Compound; Symmetry; System; Method; Remark; Result
CrNi6In; Fm-3m; neutral Cr vacancy, Cr-rich; ML-r²SCAN; -; ΔEf 1.48 eV
ordered Mg0.5Cd0.5Te0.25Se0.75; P-4m2; Zn incorporated on the Mg sublattice (Zn_Mg); ML-DD-RSH-CAM; further charges may be stable; (0/-) acceptor level above the valence band 2.88 eV
crystalline Os3Al on amorphous ZrO2; -; -; ML-r²SCAN; a learned potential made the glass; unrelaxed W_sep 2.30 J m⁻²
CaPdYGa; P4/nmm; Ca hopping between interstitial positions, path: the easiest; ML-r2SCAN on a learned potential's paths; -; barrier height for migration 0.20 eV
crystalline AgTi gate on amorphous ZrO2; -; -; ML-r²SCAN; a learned potential made the glass; unrelaxed W_sep 3.15 J m⁻²
Nb6Ga2GeO20; P1; -; ML-r²SCAN; -; static εr 32.4
largely disordered Sc3Ir gate on amorphous Al2O3; -; -; ML-r²SCAN; a learned potential made the glass; unrelaxed W_sep 4.26 J m⁻²
amorphous 74.2SiO2-20.8Al2O3-5Y2O3 (mol%); -; -; an ML model of a learned potential; -; ρ_mass 2.59 g cm⁻³